{"formula": "AgMg(110)/tantalum carbide (110)", "xc": "ML-r2SCAN+rVV10", "remark": "this method failed a lab check", "Wad (capped at 2γ_metal) [J m⁻²]": 2.16}
{"formula": "hexagonal BaNiSb", "sg": "P6_3/mmc", "xc": "ML-r2SCAN+rVV10", "ε″(633 nm)": 7.8}
{"formula": "orthorhombic CsRbAsF5", "sg": "Cmcm", "xc": "ML-r2SCAN", "energy difference between the first and second conduction bands [eV]": 0.04}
{"formula": "tetragonal Ta2NiPd9", "sg": "P4/mmm", "xc": "ML-r2SCAN", "imaginary part of the interband dielectric function at 5 eV": 7.22}
{"formula": "cubic TiRuRhGe", "sg": "F-43m", "xc": "ML-r2SCAN", "phonon free energy Fph(600 K) [meV per atom]": -137}
{"formula": "aluminum(111)/lead fluoride (111)", "xc": "ML-r2SCAN+rVV10", "remark": "this method failed a lab check", "Wad (capped at 2γ_metal) [J m⁻²]": 0.63}
{"formula": "VTc(100) on a TbZn(100) substrate, coincidence cell 3", "xc": "ML-r2SCAN+rVV10", "minimum distance across the interface d_min [Å]": 2.51}
{"formula": "rhombohedral AgRhO2", "sg": "R-3m", "xc": "ML-r2SCAN shifted to the HSE06 gap", "589 nm refractive index": 3.16}